Learned estimates of DFT results for possibly hypothetical materials (not first-principles results):

[ML-r2SCAN] Ba3ZnS4 in P-43m, neutral S vacancy, S-rich: defect formation energy = 3.89 eV
[ML-r2SCAN] CoErGe2 in Cmcm, neutral germanium vacancy (V_Ge), germanium chemical potential at its upper limit: defect formation energy = 1.52 eV
[ML-r2SCAN+rVV10] Y2SbAsS8 in Fdd2, neutral As vacancy, As-rich: defect formation energy = 2.02 eV
[ML-r2SCAN] GeInZn4 in I-4, neutral zinc vacancy (V_Zn), zinc chemical potential at its upper limit: defect formation energy = 0.20 eV
[ML-r2SCAN] O6RbTaW in Imma, neutral oxygen vacancy (V_O), oxygen chemical potential at its upper limit: defect formation energy = 5.14 eV
[ML-r2SCAN+U] MnCr2RuO8 in Cmmm, neutral O vacancy, O-rich: defect formation energy = 2.58 eV
[ML-r2SCAN] C2Mg2MoN2W in P63/mmc, neutral magnesium vacancy (V_Mg), magnesium chemical potential at its upper limit: defect formation energy = 2.03 eV
[ML-r2SCAN] Ag2BeMgO8Zn3 in I-42m, neutral oxygen vacancy (V_O), oxygen chemical potential at its upper limit: defect formation energy = 1.27 eV
[ML-r2SCAN+rVV10] GaInTe4Zn in I-4, neutral tellurium vacancy (V_Te), tellurium chemical potential at its upper limit: defect formation energy = 2.20 eV
[ML-r2SCAN] Al3Nb2Rh in R-3m, neutral rhodium vacancy (V_Rh), rhodium chemical potential at its upper limit: defect formation energy = 3.46 eV
[ML-r2SCANh] GaO4Pa in P2/c, neutral oxygen vacancy (V_O), oxygen chemical potential at its upper limit: defect formation energy = 5.18 eV
[ML-r2SCAN+rVV10] BiSb in R3m, neutral bismuth vacancy (V_Bi), bismuth chemical potential at its upper limit: defect formation energy = 1.56 eV